Output of a DFT surrogate for possibly hypothetical materials (not calculations):

With ML-r²SCAN, we obtain for GaY2Al [Cmmm, #65] an incompressibility of 66 GPa.

With ML-r²SCAN, we obtain for CaTi2S4 [P2/m, #10] an incompressibility of 64 GPa.

Calculations on WNi14Ge [P4/mmm, #123] with ML-r²SCAN yield an incompressibility of 226 GPa.

Calculations on LaTaIr [P4/nmm, #129] with ML-r²SCAN yield an incompressibility of 113 GPa.

With ML-r²SCAN, we obtain for La3Ir7Cu2 [R-3m] an incompressibility of 190 GPa.

With ML-r2SCAN+U, we obtain for KCr(CO3)2 [R-3, #148] an incompressibility of 63 GPa.

With ML-r²SCAN, we obtain for Ti5VGa4 [P4/mmm] an incompressibility of 123 GPa.

With ML-r²SCAN, we obtain for Sc4ORh [P2/m, #10] an incompressibility of 102 GPa.

With ML-r²SCAN, we obtain for Y3TiZn3Ru2 [Cmmm, #65] an incompressibility of 95 GPa.

Calculations on TlFe7S4I10Cl3 [P-1, #2] with ML-r2SCAN+U+rVV10 yield an incompressibility of 13.7 GPa.

With ML-r²SCAN, we obtain for Mn6Pd15Pt11 [Pbam, #55] an incompressibility of 195 GPa.

Calculations on FeNi2Pd2Rh14 [P1, #1] with ML-r²SCAN yield an incompressibility of 249 GPa.

With ML-r²SCAN, we obtain for Bi2OS2 [P4/nmm, #129] an incompressibility of 64 GPa.

With ML-r²SCAN, we obtain for NiRhBa2 [P4mm] an incompressibility of 19.0 GPa.

With ML-r²SCAN, we obtain for Sc2Mn3Ir [P63/mmc, #194] an incompressibility of 98 GPa.

Calculations on YCr6IrTe12 [P-31m, #162] with ML-r²SCAN yield an incompressibility of 50.7 GPa.

With ML-r²SCAN, we obtain for La7Pt2Zn [P4/mbm] an incompressibility of 44.0 GPa.

With ML-PBEsol, we obtain for Co3Pd5 [R-3m, #166] an incompressibility of 205 GPa.

Calculations on TaPd5 [P4/mmm, #123] with ML-r2SCAN+rVV10 yield an incompressibility of 212 GPa.

Calculations on Sc2BS [P63/mmc, #194] with ML-r²SCAN yield an incompressibility of 108 GPa.

Calculations on V6Nb3Sn4Ni6 [P63/mmc, #194] with ML-r²SCAN yield an incompressibility of 160 GPa.

Calculations on NaLaNi [Cmcm, #63] with ML-r²SCAN yield an incompressibility of 18.8 GPa.

With ML-r²SCAN, we obtain for PtNiAu [Imm2] an incompressibility of 198 GPa.

With ML-r²SCAN, we obtain for CuSO4 [Pma2] an incompressibility of 55 GPa.

With ML-r²SCAN, we obtain for GeSi2Te3 [R3m, #160] an incompressibility of 37.8 GPa.

With ML-r²SCAN, we obtain for Co3CrN4 [I-42m] an incompressibility of 179 GPa.

Calculations on La6Y2TiGe18 [C2/m, #12] with ML-r²SCAN yield an incompressibility of 75 GPa.

With ML-r²SCAN, we obtain for MgPtZn2 [Cmcm, #63] an incompressibility of 102 GPa.

With ML-r²SCAN, we obtain for Sr2Fe2O7 [Fd-3m, #227] an incompressibility of 144 GPa.

With ML-r2SCAN+rVV10, we obtain for Mg7GeP6 [Cmc21, #36] an incompressibility of 63 GPa.

Calculations on SrCuP2O7 [Cmc21, #36] with ML-r²SCAN yield an incompressibility of 73 GPa.

With ML-r2SCAN+rVV10, we obtain for NaSr3CdBiAs2 [P1, #1] an incompressibility of 36.7 GPa.